compound, space group, case, theory, remark, result
a-Si17.2Nb11.8Bi2.9O68.2, -, -, ML-r2SCAN meta-GGA, a learned potential made the glass, ε(0) 9.2
CuLaTe2, "R-3m, #166", -, ML-r2SCAN+rVV10, -, CBM effective mass 0.53 m_e
KLaRh4Zn4, "Cmmm, #65", (010) surface, ML-RPBE, -, RPBE adsorption energy of S -1.47 eV
Mg2Si, P4/nmm, (001) surface, ML-r2SCAN meta-GGA, -, surface energy 0.67 J/m^2